triclinic MnSn4O24P5 (P1, no. 1) / ML-r2SCAN+rVV10 / G-modulus 36 GPa
orthorhombic OsRuP3 (Pbcn, no. 60) / ML-DFT-r2SCAN / G-modulus 151 GPa
orthorhombic ORhIn4 (Pmma, no. 51), interstitial In (In_{i}) diffusion, path: the easiest / ML-r2SCAN on a learned potential's paths / activation barrier for hopping 0.3 eV
Fe9Co17Al6 (Fm-3m) / ML-DFT-r2SCAN / G-modulus 115 GPa
(101)-oriented orthorhombic MoK2SbBr5 surface (Pnma, no. 62), from the bulk band edges / ML-r2SCAN+rVV10 / ionization energy 5.1 eV
tetragonal AlGa2LaGe (P4/nmm, no. 129) / ML-DFT-r2SCAN / K0 73 GPa
orthorhombic Be13Sr (Amm2, no. 38) / ML-DFT-r2SCAN / ħω_p 3.3 eV
cubic antiperovskite Sr3BiN (110)/rhombohedral LiCoO2 (0001) heterostructure / ML-r2SCAN+rVV10 with HSE06 band edges / VBM of Sr3BiN relative to LiCoO2 3.1 eV
La16GeAsSe8S6 (P-1) / ML-r2SCAN+rVV10 / K0 76 GPa
tetragonal PuCrMg2O6 (I-4, no. 82) / ML-r2SCAN+U+rVV10 (remark: without LO-TO splitting) / highest-frequency Γ mode without LO–TO splitting 680 cm⁻¹
Ga2SiS (I-42d), interstitial H, in the growth that favours it most / ML-r2SCAN with HSE06 band edges (remark: further charges may be stable) / midgap formation energy 1.6 eV
trirutile-type magnesium ditantalate, N_{O} center / ML-r2SCAN with HSE06 band edges (remark: further charges may be stable) / (0/1-) charge transition level above the VBM 1.5 eV
body-centered cubic elemental ruthenium, Y at infinite dilution / ML-DFT-r2SCAN / solution energy referenced to the solute's elemental chemical potential 0.9 eV
interface of InxGa1−xAs (x = 0.375) with AlxGa1−xAs (x = 0.75) grown on GaAs(001) / ML-HSE06 with spin–orbit coupling (remark: this method failed a lab check) / CBM of Al0.75Ga0.25As relative to In0.375Ga0.625As 0.6 eV
orthorhombic Zr2H4Pt3Au3 (Imm2, no. 44) / ML-DFT-r2SCAN / K0 170 GPa
bilayer MnCuP2Se6 / ML-r2SCAN+rVV10 (remark: this method failed a lab check) / reversible work of separation per unit interface area 0.27 J m⁻²